# Properties predicted by machine learning for possibly hypothetical materials (not first-principles results)

Pnma Ni3B(011) on F-43m AlSb(110)
functional: ML-r2SCAN+rVV10 with HSE06 band edges
remark: this method failed a lab check
Φ<sub>Bn</sub>: 0.96 eV

Fm-3m Al(110) on Pnma Sb2Se3(100)
functional: ML-r2SCAN+rVV10 with HSE06 band edges
remark: this method failed a lab check
Φ<sub>Bn</sub>: 0.31 eV

tetragonal W<sub>2</sub>B(001)/tetragonal SnO<sub>2</sub>(100)
functional: ML-r2SCAN+rVV10 with HSE06 band edges
remark: this method failed a lab check
Φ<sub>Bn</sub>: -0.44 eV

Fm-3m Co2FeAl(110) on Fd-3m Ge(111)
functional: ML-r2SCAN+rVV10 with HSE06 band edges
remark: this method failed a lab check
Φ<sub>Bn</sub>: 0.63 eV

monoclinic TiO(201)/zinc-blende ZnTe(100)
functional: ML-r2SCAN+rVV10 with HSE06 band edges
remark: this method failed a lab check
Φ<sub>Bn</sub>: 0.85 eV

hexagonal Nb<sub>3</sub>Te<sub>4</sub>(10-10)/monoclinic V<sub>2</sub>Se<sub>9</sub>(110)
functional: ML-r2SCAN+rVV10 with HSE06 band edges
remark: this method failed a lab check
Φ<sub>Bn</sub>: 0.74 eV

hexagonal Co(0001)/tetragonal BaTiO<sub>3</sub>(100), lattice match 2
functional: ML-r2SCAN+rVV10 with HSE06 band edges
remark: this method failed a lab check
Φ<sub>Bn</sub>: 0.29 eV

hexagonal TiSe(10-10)/orthorhombic LaGaO<sub>3</sub>(100), lattice match 2
functional: ML-r2SCAN+rVV10 with HSE06 band edges
remark: this method failed a lab check
Φ<sub>Bn</sub>: 1.25 eV

cubic TiN(100)/cubic Y<sub>3</sub>Al<sub>5</sub>O<sub>12</sub>(100)
functional: ML-r2SCAN+rVV10 with HSE06 band edges
remark: this method failed a lab check
Φ<sub>Bn</sub>: 1.53 eV

MAX-phase Ti<sub>2</sub>AlN(10-10)/cubic CaTe(100)
functional: ML-r2SCAN+rVV10 with HSE06 band edges
remark: this method failed a lab check
Φ<sub>Bn</sub>: 0.49 eV

P42/mnm TaO2(100) on Ia-3 In2O3(100)
functional: ML-r2SCAN+rVV10 with HSE06 band edges
remark: this method failed a lab check
Φ<sub>Bn</sub>: -0.45 eV

P-3m1 Ni2In3(0001) on P42/mnm TiO2(110)
functional: ML-r2SCAN+rVV10 with HSE06 band edges
remark: this method failed a lab check
Φ<sub>Bn</sub>: 0.46 eV